| crystal | symmetry | theory | result |
|---|---|---|---|
| BiMg<sub>2</sub>AlO<sub>6</sub> | #146 | ML-r²SCAN | hole Fröhlich coupling constant 4.4 |
| CoCu<sub>2</sub>S<sub>4</sub> | #74 | ML-r²SCAN | reflectivity for light of wavelength 450 nm 45.1 % |
| WMo<sub>3</sub>Te<sub>2</sub>Se<sub>6</sub> | #187 | ML-r²SCAN | strongest IR peak position 259 cm-1 |
| CaLaCu<sub>2</sub>Ga<sub>2</sub> | #164 | ML-r²SCAN | energy of the lowest plasmon mode 12.3 eV |